BaSr6Ca2V6O24 (R-3m) by ML-r2SCAN => bulk/shear modulus ratio 2.19